Surrogate-model predictions

compound  method  remark  work of separation [J/m²]
cobalt monoboride (210) with a NbAu2(11-20) overlayer  ML-r²SCAN+rVV10  -  3.68
titanium disilicide (021) [Cmcm] with a PdHg(110) overlayer  ML-r²SCAN+rVV10  -  2.26
zirconium digermanide (001) with a PdHg(101) overlayer  ML-r²SCAN+rVV10  -  2.06
sodium bifluoride (01-12) with a TiGa3(001) overlayer  ML-r²SCAN+rVV10  this method failed a lab check: work of separation  0.62